Note: every value here is a machine-learned estimate of the named method's result; none was calculated or measured. Some random noise has been added.

Within the surrogate r2SCAN approximation, the segregation energy (minimum dopant energy over interface sites minus its energy within the semiconductor) for the HfGe/Si(110) interface with the N_i defect (remark: an idealized interface) takes the value about -2.29 eV.
Method: surrogate HSE06; property: overall binding energy; structure: the dopant-decorated vacancy BiC3V in germanium (remark: all defects neutral); value: about 2.5 eV.
System: the Au(111)/rutile-type SnO2(110) boundary decorated with Mn at a coverage of 0.92 ML (remark: this method failed a lab check: a work of adhesion's change between two substrates); functional: surrogate r²SCAN+rVV10; relaxed work of separation (cost per unit area of detaching the film, with the impurity on the more favourable face): 2.6 J m-2.
Surrogate HSE06 predicts the complex binding energy (energy cost of separating the pair) for neutral pair from neutral constituents for a Hf interstitial defect neighboring a Hf-on-Y substitution (Hf$_{\mathrm{i}}$–Hf$_{\mathrm{Y}}$) in cubic yttrium oxide (Ia$\bar{3}$, No. 206) to be about 0.06 eV.
If you need the dopant segregation energy (positive if the dopant prefers the semiconductor interior to every interface site) for substitutional Te in the interfacial region of MoN (rock salt)/Si(110) (remark: an idealized interface), surrogate r2SCAN gives -1.1 eV.
Next is the Ni3Si (Cu3Au type)/Ge(110) heterointerface hosting a single Ni interstitial (remark: an idealized interface), where surrogate r2SCAN puts the energy of segregation (dopant at the optimal interface site minus dopant in the semiconductor) at about -1.70 eV.
The relaxed work of adhesion obtained with surrogate r²SCAN+rVV10 for a film of Li(110) on wurtzite-type AlN(11-20) with a sheet density of 1.1e15 N atoms per cm² at the interface (remark: this method failed its lab check) is 0.4 J m-2.
For reference, the surrogate HSE06 binding energy (positive if they attract) (between neutral defects) for the silver-hafnium pair ($\mathrm{Ag_{Ti}}$–$\mathrm{Hf_{Ti}}$) in anatase titania (#141) is 0.3 eV.
Q: What is the surrogate r2SCAN segregation energy (energy change on moving the dopant from inside the semiconductor to its most stable interface site) for the TiAl3/Si(100) interface with the Ta_i defect (remark: an idealized interface)? A: -2.1 eV.
Going by surrogate HSE06, the association energy (positive = bound) for neutral pair from neutral constituents for Au_Si-Sb_Si in silicon-I should be 1.4 eV.
For a S–Zn defect pair (S_O–Zn_i) in anatase titanium dioxide (I4_1/amd), the binding energy Eb for neutral pair from neutral constituents (positive if bound) at the surrogate HSE06 level of theory is about 0.04 eV.
Based on surrogate r2SCAN, the segregation energy per atom (most stable interface position minus a position inside the semiconductor) for interstitial Al at the Si(100) face beneath a layer of Au (fcc) (remark: an idealized interface) is estimated at -3.20 eV.
